Estimated by a model fitted to DFT

hexagonal ZnO(10-10)/orthorhombic perovskite NaMgF3(010) junction by ML-predicted r2SCAN+rVV10 → W_sep 0.97 J/m2
CuAu(101) on a Fe2P-structured Pd2Si(10−11) substrate by ML-predicted r2SCAN+rVV10 (remark: this method has passed no lab check, and failed one on pairs that react) → W_sep 2.37 J/m2
cubic V3Si(100)/wurtz-stannite Cu2MgSiSe4(010) junction by ML-predicted r2SCAN+rVV10 (remark: this method failed a lab check: work of separation) → W_sep 2 J/m2
hexagonal YGa2(10-11)/anti-ThCr2Si2-type Gd2BiO2(101) junction by ML-predicted r2SCAN+rVV10 → W_sep 1.35 J/m2
tetragonal Ta2Si(101)/monoclinic Cu2SiS3(010) junction by ML-predicted r2SCAN+rVV10 (remark: this method failed a lab check: work of separation) → W_sep 2.24 J/m2
Fm-3m Co2FeAl(110) on Cmcm CrB(111) by ML-predicted r2SCAN+rVV10 → W_sep 4.29 J/m2
zircon-type NbBO4(110)/cubic SrTiO3(100) junction by ML-predicted r2SCAN+rVV10 → W_sep 1.31 J/m2
La(111) on a SiO2(110) (rutile type) substrate by ML-predicted r2SCAN+rVV10 (remark: this method failed a lab check: a work of adhesion's change between two substrates) → W_sep 1.65 J/m2